monoclinic Gd2MoO6 was studied in ML-r²SCAN, where its effective mass (holes) equals 2.55 mₑ. Within ML-r²SCAN, Ba15Nb7Ga7O43 (R-3) is found to have an effective mass (holes) of 6.1 mₑ. Within ML-HSE06 with spin-orbit coupling where it matters, averaged at 300 K, Si18H5 (P2/m) (carriers: holes) is found to have an average hole effective mass (HSE06) of 0.45 mₑ. Within ML-r²SCAN, K2Li2ZrSe4 (C2/m) is found to have an effective mass (holes) of 0.75 mₑ. C4H3N3 (Pc) was studied in ML-r²SCAN+rVV10, where its effective mass (holes) equals 6.3 mₑ. Within ML-r²SCAN+U, Mg2CrSbO6 (Fm-3m) is found to have an effective mass (holes) of 3.3 mₑ. SrCaMg6Ti8O24 (P4/nmm) was studied in ML-r²SCAN+U, where its effective mass (holes) equals 2.62 mₑ. Within ML-r²SCAN+rVV10, C18H26CuF4O8S2 (P-1) is found to have an effective mass (holes) of 21.3 mₑ. Within ML-r²SCAN, Cs2RbNa2ReO6 (C2/m) is found to have an effective mass (holes) of 8.3 mₑ. Bi2Te3 (P-3m1) was studied in ML-r²SCAN+rVV10, where its effective mass (holes) equals 0.38 mₑ. C15H26O3W (P1) was studied in ML-r²SCAN+rVV10, where its effective mass (holes) equals 20.8 mₑ. Rb3V3As2H12O6 (Cc) was studied in ML-r²SCAN+rVV10, where its effective mass (holes) equals 20.8 mₑ. Y2O2Se (P-3m1) was studied in ML-r²SCAN, where its effective mass (holes) equals 0.85 mₑ. RbBaPO4 (Pnma) was studied in ML-r²SCAN, where its effective mass (holes) equals 5.0 mₑ. Li3InO3 (P1) was studied in ML-r²SCAN, where its effective mass (holes) equals 3.3 mₑ. AgMgAuHfO4 (Pmma) was studied in ML-r²SCAN, where its effective mass (holes) equals 1.03 mₑ. RaPd(IO3)4 (P1) was studied in ML-r²SCAN, where its effective mass (holes) equals 16.5 mₑ. Within ML-r²SCAN+U, Ba4Co2NbMoO12 (Cmmm) is found to have an effective mass (holes) of 2.32 mₑ. Within ML-r²SCAN, LiCuSn3Se4S3 (P-3) is found to have an effective mass (holes) of 1.47 mₑ. Within ML-r²SCAN, KBiCu2F8 (I422) is found to have an effective mass (holes) of 12.4 mₑ. CrTaF6 (P-1) was studied in ML-r²SCAN+U, where its effective mass (holes) equals 9.1 mₑ. Within ML-r²SCAN+rVV10, C7H7ClN2 (P-1) is found to have an effective mass (holes) of 6.7 mₑ. K8I4Br3Cl (R-3m) was studied in ML-r²SCAN+rVV10, where its effective mass (holes) equals 3.3 mₑ. Within ML-r²SCAN, KRaNpO4 (I4mm) is found to have an effective mass (holes) of 3.6 mₑ. Within ML-r²SCAN+rVV10, Sr5Ca5As6H2 (P21/c) is found to have an effective mass (holes) of 1.29 mₑ. C18H17F3Se2 (P-1) was studied in ML-r²SCAN+rVV10, where its effective mass (holes) equals 6.6 mₑ. K5CuI4 (I4/mmm) was studied in ML-r²SCAN+rVV10, where its effective mass (holes) equals 2.70 mₑ. SrSc2S4 (Pnma) was studied in ML-r²SCAN+rVV10, where its effective mass (holes) equals 0.78 mₑ. Within ML-r²SCAN+rVV10, GdSbI6 (R3) is found to have an effective mass (holes) of 1.79 mₑ. KMoBr6 (P-1) was studied in ML-r²SCAN+U+rVV10, where its effective mass (holes) equals 2.50 mₑ. Zn2Ga2O5 (Cmcm) was studied in ML-r²SCAN, where its effective mass (holes) equals 2.07 mₑ. Na6Lu(LaO3)3 (P21/c) was studied in ML-r²SCAN, where its effective mass (holes) equals 3.5 mₑ.